Estimated by a model fitted to DFT

{"formula": "Ti-terminated Ti₅Si₃ (101̄1) covered by Tl (0001)", "xc": "ML-predicted r2SCAN+rVV10", "remark": "this method has passed no lab check, and failed one on pairs that react", "work of separation [J/m²]": 1.8}
{"formula": "VNi₃ (001) deposited on NiGe (011)", "xc": "ML-predicted r2SCAN+rVV10", "work of separation [J/m²]": 3.5}
{"formula": "CuCl (110) deposited on CsS (101)", "xc": "ML-predicted r2SCAN+rVV10", "work of separation [J/m²]": 0.3}
{"formula": "NbGa₃ (101) deposited on LuPd (100)", "xc": "ML-predicted r2SCAN+rVV10", "work of separation [J/m²]": 3.1}